Estimates, from a fitted model

# ML-estimated ε_0; ML-estimated formation enthalpy [eV/atom]; ML-estimated Debye temperature [K]; ML-estimated band gap energy [electron volts]; ML-estimated coefficient of thermal conductivity [W/(m K)]
Ca2SbGdO6 is 17.8, -3.01, 481, 4.19, 2.67
Eu3As6O6N8 is 11.1, -1.02, 332, 2.16, 5.2
Ca0.6Sr0.4HfO3 is 26.9, -3.71, 493, 6.03, 3.08
SrNb4O11 is 54, -2.99, 394, 3.47, 2.11
NaBrO2 is 6.2, -0.76, 236, 2.98, 1.72
Sm3PBr4O is 12.1, -2.44, 192, 1.82, 1.17
NaB2H9SN4O3 is 5.0, -0.88, 383, 4.75, 1.62
CdMnO3 is 20.4, -1.68, 433, 1.88, 3.33